According to ML-r2SCAN, La2Si2Ni3Ge2Au in P-4m2 has a predicted band gap Eg of 0.0 eV.